These calculated values have been blurred a little, so none is exact.

In the approximate r²SCAN+rVV10 with HSE06 band edges description of a vertical WTe$_2$/W$_{0.75}$Mo$_{0.25}$Te$_2$ heterostructure of monolayers, the conduction band discontinuity ΔE$_c$ (positive if higher in the top layer) is about -0.3 eV.
Approximate r²SCAN+rVV10 with HSE06 band edges conduction band discontinuity ΔE$_c$ (positive if higher in the top layer) for a vertical WS$_2$/MgPSe$_3$ heterostructure of monolayers: -0.3 eV.
Using approximate r²SCAN+rVV10 with HSE06 band edges, we find that the conduction band discontinuity ΔE$_c$ (positive if higher in the top layer) for MoSe2 on SnS2 is about 1.03 eV.
For a system consisting of a vertical WSeS/WSe$_2$ heterostructure of monolayers, the approximate r²SCAN+rVV10 with HSE06 band edges conduction band discontinuity ΔE$_c$ (positive if higher in the top layer) is about -0.34 eV.
For a system consisting of a vertical WSTe/W$_{0.5}$Mo$_{0.5}$S$_2$ heterostructure of monolayers, the approximate r²SCAN+rVV10 with HSE06 band edges conduction band discontinuity ΔE$_c$ (positive if higher in the top layer) is 0.96 eV.
For a vertical SiH/ZrS$_3$ heterostructure of monolayers, the approximate r²SCAN+rVV10 with HSE06 band edges conduction band discontinuity ΔE$_c$ (positive if higher in the top layer) is 2.23 eV.
With approximate r²SCAN+rVV10 with HSE06 band edges, the conduction band discontinuity ΔE$_c$ (positive if higher in the top layer) for a vertical Bi$_2$Te$_3$/GeI$_2$ heterostructure of monolayers is -1.19 eV.
Next is a vertical SnS$_2$/Bi$_2$Te$_2$Se heterostructure of monolayers, where approximate r²SCAN+rVV10 with HSE06 band edges puts the conduction band discontinuity ΔE$_c$ (positive if higher in the top layer) at 0.12 eV.
In the case of a vertical BiBrTe/MgAl$_2$Se$_4$ heterostructure of monolayers, the conduction band discontinuity ΔE$_c$ (positive if higher in the top layer) from approximate r²SCAN+rVV10 with HSE06 band edges is -1.32 eV.
System: a vertical ZrSSe/MoSeS heterostructure of monolayers; functional: approximate r²SCAN+rVV10 with HSE06 band edges; conduction band discontinuity ΔE$_c$ (positive if higher in the top layer): about -0.51 eV.
The value we adopt for the approximate r²SCAN+rVV10 with HSE06 band edges conduction band discontinuity ΔE$_c$ (positive if higher in the top layer) of a vertical Sb$_2$Te$_2$Se/InSe heterostructure of monolayers is -0.05 eV.
For a vertical SnSe$_2$/GeI$_2$ heterostructure of monolayers, we find the approximate r²SCAN+rVV10 with HSE06 band edges conduction band discontinuity ΔE$_c$ (positive if higher in the top layer) to be -1.38 eV.
The entry for a vertical SnS/WSTe heterostructure of monolayers records the approximate r²SCAN+rVV10 with HSE06 band edges conduction band discontinuity ΔE$_c$ (positive if higher in the top layer) as about 0.0 eV.
The conduction band discontinuity ΔE$_c$ (positive if higher in the top layer) for a vertical MgPSe$_3$/BiTeBr heterostructure of monolayers, according to approximate r²SCAN+rVV10 with HSE06 band edges, is 1.62 eV.
The conduction band discontinuity ΔE$_c$ (positive if higher in the top layer) obtained with approximate r²SCAN+rVV10 with HSE06 band edges for BiBrTe on MoSi2N4 is -1.10 eV.
[approximate r²SCAN+rVV10 with HSE06 band edges] The conduction band discontinuity ΔE$_c$ (positive if higher in the top layer) for a vertical MoTeS/SbI$_3$ heterostructure of monolayers is about -0.91 eV.
